# Properties predicted by machine learning

ML-r2SCAN gives the (10-12) facet of hexagonal YNiP (space group P-6m2, no. 187) a tensile surface stress τ averaged over in-plane directions of 0.61 N/m.
ML-r2SCAN predicts that the (01-12) surface of Zr2O (space group P-3m1) has a tensile surface stress τ averaged over in-plane directions of 2.14 N/m.